This document contains no calculations or measurements, only machine-learned estimates of what each named method would give. Some random noise has been added.

Evaluating the work of separation (relaxed, with the impurity staying on whichever surface gives the lower energy) for a layer of Ru (0001) on a substrate of TaB (111) with 3.3e14 atoms/cm² of Cl sandwiched between them (remark: this method has passed no lab check, and failed one on pairs that react) with estimated r²SCAN+rVV10 gives about 1.71 J m-2.
System: Rh (001) bonded to tetragonal zirconia-structured HfO₂ (001) with an amount of O equivalent to 2/3 ML in between (remark: this method failed a lab check: a work of adhesion's change between two substrates); functional: estimated r²SCAN+rVV10; interfacial work of separation (both surfaces relaxed, impurity retained by the one that binds it more strongly): 1.1 J m-2.
For reference, the estimated DFT (r2SCAN) relaxed interfacial work of separation for rock salt-structured TaN (110) coated with K (110), with B at 10.6 atoms per nm² at the boundary (remark: not checked against measurements) is 1.0 J m-2.
We report the estimated DFT (r2SCAN) work of separation after relaxation for the Cu (111)-on-B-terminated ReB₂ (0001) interface carrying Cl at a coverage of 0.33 ML (remark: not checked against measurements) as 0.03 J m-2.
Evaluating the work of separation after relaxation for an overlayer of Nb (110) on Ru-terminated RuSi (111) with S at 4.3 atoms per nm² at the buried interface (remark: this method has passed no lab check, and failed one on pairs that react) with estimated r²SCAN+rVV10 gives about 2.5 J m-2.
Using estimated DFT (r2SCAN), we find that the relaxed work of separation (impurity left on the energetically preferred surface) for Ni (111) on LaInO₃ (100) with B at 3/4 monolayer coverage trapped beneath the film (remark: not checked against measurements) is about 1.8 J m-2.
The estimated r²SCAN+rVV10 impurity-modified work of separation for Rh (111)/Li₂O (111) with 6.2 O atoms per square nanometre between film and substrate (remark: this method failed a lab check: a work of adhesion's change between two substrates) is about 0.8 J m-2.
Using estimated r²SCAN+rVV10, we find that the relaxed work of separation for N-terminated tungsten carbide-structured TaN (101̄2) covered first with a sheet density of 5.8e14 O atoms per cm² and then with Cu (111) (remark: this method has passed no lab check, and failed one on pairs that react) is about 0.8 J m-2.
The entry for Sn (100) deposited over 6.6 S atoms per square nanometre on Mo₂B (101) (remark: not checked against measurements) records the estimated DFT (r2SCAN) work of separation as about 0.2 J m-2.
In this work, the relaxed interfacial work of separation for a film of Au (111) on YOF (0001) with 2.0 F atoms per square nanometre at the interface (remark: this method failed a lab check: a work of adhesion's change between two substrates) at the estimated r²SCAN+rVV10 level is 0.7 J m-2.
The work of separation after relaxation for an interface holding 1.0e15 Zr atoms per square centimetre between Ru (0001) and MgO (001) (remark: not checked against measurements), according to estimated DFT (r2SCAN), is about 1.1 J m-2.
